Estimated by a model fitted to DFT

tetragonal HgCdTe<sub>2</sub> (001) [zincblende (100)] with a tetragonal InGaSb<sub>2</sub> (001) [zincblende (100)] overlayer by surrogate r²SCAN+rVV10 -> work of separation 0.62 J/m²